# Properties predicted by machine learning for possibly hypothetical materials

Q: What does ML-r2SCAN meta-GGA give for tetragonal Co2Pt3Zn in P4/mmm, #123?
A: The bulk modulus is 216 GPa.

Task: estimate the ML-r²SCAN+rVV10 result for orthorhombic CaLaCuSe3 in Cmcm, #63 (remark: without LO-TO splitting).
Answer: top zone-centre optical mode 204 cm-1

Task: estimate the ML-r²SCAN+rVV10 with HSE06 band edges result for substitutional Te on the Sb site in monoclinic Na3Ca9Al3BiSb9 in P2_1/m, #11 (remark: further charges may be stable).
Answer: charge-state transition level (+/0) referenced to the VBM 0.90 eV

Task: estimate the ML-HSE06 hybrid DFT result for a-Si0.89Al0.08Ta0.03O1.202N0.515 (remark: a learned potential made the glass).
Answer: estimated bandgap with tail states 4.20 eV

Q: What does ML-r²SCAN+rVV10, quasi-harmonic to first order give for triclinic SiB6CN6 in P1, #1?
A: The r2SCAN-calculated average linear thermal expansivity at T = 300 K is 2.2 10⁻⁶/K.

Task: estimate the ML-r²SCAN+rVV10 result for trigonal KTlCaCl6 in P-31c, #163.
Answer: effective mass of electrons 1.68 m_e

Q: What does ML-r²SCAN+rVV10 give for GaSe monolayer in contact with VTe2?
A: The work of separation without relaxation is 0.25 J/m².

Task: estimate the ML-r²SCAN+rVV10 with HSE06 band edges result for Ir (111)/AlF3 (11−20).
Answer: n-type barrier height 2.34 eV

Task: estimate the ML-HSE06 + SOC result for the junction between Al0.4375Ga0.5625Sb and In0.125Al0.875Sb, pseudomorphic on InAs(110) (remark: this method failed a lab check).
Answer: band offset CBM(In0.125Al0.875Sb) − CBM(Al0.4375Ga0.5625Sb) 0.03 eV

Q: What does ML-r2SCAN meta-GGA give for monoclinic TmVO4 in P2_1/c, #14?
A: The effective mass of electrons is 3.4 m_e.

Q: What does ML-r2SCAN meta-GGA give for trigonal RaCa2MgSi2O8(10-10) in P-3, #147?
A: The adsorption energy of NH3 calculated with the r²SCAN functional is -1.03 eV.

Q: What does ML-r2SCAN meta-GGA give for Ag with Hg in solid solution (450 K)?
A: The Gibbs free energy of grain boundary segregation is -0.15 eV.

Task: estimate the ML-r2SCAN meta-GGA result for orthorhombic Pt6TeSe in Amm2, #38.
Answer: bare plasma frequency ωpl 3.39 eV

Q: What does ML-r²SCAN+rVV10 give for a film of tetragonal RbAlF4 (001) on defect chalcopyrite ZnAl2Se4 (100) (remark: this method failed a lab check)?
A: The work of separation is 0.12 J/m².

Task: estimate the ML-RPBE result for cubic NiSi2(110) in Fm-3m, #225.
Answer: energy of hydrogen adsorption with the revised Perdew–Burke–Ernzerhof (RPBE) functional 0.04 eV

Q: What does ML-r2SCAN meta-GGA give for Pb on an amorphous HfSiO4 substrate (remark: a learned potential made the glass; this method failed a lab check)?
A: The EWF is 4.23 eV.

Q: What does ML-DD-RSH-CAM give for S on Cd's site in BeCdS2 in Pmn21 (remark: further charges may be stable)?
A: The charge-state transition level (+/0) referenced to the VBM is 0.98 eV.

Q: What does ML-r²SCAN with HSE06 band edges give for the TiC/Si (100) contact, with interfacial H (remark: this method failed a lab check)?
A: The n-type barrier height is 0.32 eV.

Q: What does ML-r²SCAN+D3 give for a-Ga7As50Te6Se37 (remark: a learned potential made the glass)?
A: The formation energy is -0.05 eV atom⁻¹.

Q: What does ML-r2SCAN meta-GGA give for tetragonal CrCoSn4 in P4/mcc, #124?
A: The bare plasma frequency ωpl is 2.85 eV.

Task: estimate the ML-r2SCAN meta-GGA result for Y3Pb2US6 in C2/m.
Answer: hole effective mass 10.2 m_e

Task: estimate the ML-r2SCAN meta-GGA result for monoclinic Nd5As4O12Br3 in P2/c, #13.
Answer: hole effective mass 2.79 m_e

Q: What does ML-r2SCAN meta-GGA give for monoclinic NaAgAl2F8(100) in P2_1/m, #11?
A: The surface formation energy is 0.45 J/m².

Task: estimate the ML-HSE06 hybrid DFT result for an interstitial H atom in tetragonal PbC4O4 in I4/mcm, #140 (remark: further charges may be stable).
Answer: charge-state transition level (+/0) referenced to the VBM 2.19 eV